{"compound": "La0.22As0.24S0.54 glass", "method": "ML-r²SCAN+rVV10", "remark": "a learned potential made the glass", "formation energy [eV/atom]": -1.1}